{"formula": "Cs₂LiGd(BO₃)₂", "sg": "Pbcm", "case": "at 300 K", "xc": "ML-r2SCAN meta-GGA", "percentage of κ_lat carried by phonon coherences": 28.7}
{"formula": "BaTa₂O₆", "sg": "P4₂/mnm", "case": "at 300 K", "xc": "ML-r2SCAN meta-GGA", "percentage of κ_lat carried by phonon coherences": 17.0}
{"formula": "Ba₂Sr₃P₃H", "sg": "P6₃cm", "case": "at 300 K", "xc": "ML-r2SCAN meta-GGA", "percentage of κ_lat carried by phonon coherences": 11.5}
{"formula": "GaTaO₄", "sg": "Pnc2", "case": "at 300 K", "xc": "ML-r2SCAN meta-GGA", "percentage of κ_lat carried by phonon coherences": 7.3}